Estimated by a model fitted to DFT

- Al3Sc(111) on Ca-ended CaTiO3(010) (orthorhombic perovskite structure): ML-r2SCAN+rVV10 (remark: this method failed a lab check: a work of adhesion's change between two substrates) work of separation 1.1 J/m²
- bcc Ta(100) with a tetragonal Ni2B(101) overlayer: ML-r2SCAN+rVV10 work of separation 5.3 J/m²
- monoclinic Ir4Si5(100) with an AlB2-type YSi2(10-11) overlayer: ML-r2SCAN+rVV10 work of separation 2 J/m²
- cubic NaBr(110) with a fcc Ni(100) overlayer: ML-r2SCAN+rVV10 (remark: this method failed a lab check: work of separation) work of separation 0.7 J/m²
- rhombohedral B(10-11) with a fcc Ag(111) overlayer: ML-r2SCAN+rVV10 (remark: this method failed a lab check: work of separation) work of separation 2.4 J/m²
- P-3m1 Sc2C(01-11) on I4/mmm MoSi2(001): ML-r2SCAN+rVV10 work of separation 3.9 J/m²
- cubic CsH(110) with a cubic Cu3Au(100) overlayer: ML-r2SCAN+rVV10 (remark: this method failed a lab check: work of separation) work of separation 1 J/m²
- trigonal AgScSe2(0001) with a cubic AlAs(111)A overlayer: ML-r2SCAN+rVV10 work of separation 1.3 J/m²
- I4/mmm VNi3(101) on P3221 CaIr2P2(10-10): ML-r2SCAN+rVV10 (remark: this method failed a lab check: work of separation) work of separation 3.4 J/m²
- NaF(110)–Li(110) interface: ML-r2SCAN+rVV10 (remark: this method failed a lab check: a work of adhesion's change between two substrates) work of separation 0.8 J/m²
- rhombohedral SrCN2(01-12) with a cubic LaRh2(110) overlayer: ML-r2SCAN+rVV10 (remark: this method failed a lab check: work of separation) work of separation 1.2 J/m²
- trigonal GeO2(10-11) with a hexagonal V2AlC(0001) overlayer: ML-r2SCAN+rVV10 (remark: this method failed a lab check: work of separation) work of separation 3 J/m²
- A15 Cr3Si(111) with a CrB-type TaB(010) overlayer: ML-r2SCAN+rVV10 work of separation 5.9 J/m²
- rhombohedral KLaS2(10-14) with a rhombohedral LiPb(11-20) overlayer: ML-r2SCAN+rVV10 (remark: this method failed a lab check: work of separation) work of separation 0.5 J/m²
- L10 NbIr(110) with a cubic TaN(100) overlayer: ML-r2SCAN+rVV10 work of separation 3.6 J/m²
- cubic GaP(111)B with a trigonal PtSe2(0001) overlayer: ML-r2SCAN+rVV10 (remark: this method failed a lab check: work of separation) work of separation 0.5 J/m²
- tetragonal CuInSe2(103) with a cubic Ar(100) overlayer: ML-r2SCAN+rVV10 work of separation 0.1 J/m²
- spinel ZnCr2O4(100) with a tetragonal Ba2Nb5O9(001) overlayer: ML-r2SCAN+rVV10 (remark: this method failed a lab check: work of separation) work of separation 2.2 J/m²
- tetragonal Ta2Ni(110) with an orthorhombic FeAl3Si2(001) overlayer: ML-r2SCAN+rVV10 work of separation 4.7 J/m²
- tetragonal HfO2(001) with a C40 NbGe2(0001) overlayer: ML-r2SCAN+rVV10 (remark: this method failed a lab check: work of separation) work of separation 1.5 J/m²
- Cmcm LaRh(010) on R-3m Ba3Nb2O8(01-12): ML-r2SCAN+rVV10 (remark: this method failed a lab check: work of separation) work of separation 0.8 J/m²
- TiSi2(001) (Fddd) with an orthorhombic Co2Si(101) overlayer: ML-r2SCAN+rVV10 work of separation 4.5 J/m²
- SrHfO3(001)–Sc(0001) interface: ML-r2SCAN+rVV10 (remark: this method failed a lab check: a work of adhesion's change between two substrates) work of separation 2.2 J/m²
- Im-3m Nb(110) on F-43m AlAs(111)A: ML-r2SCAN+rVV10 (remark: this method failed a lab check: work of separation) work of separation 2.7 J/m²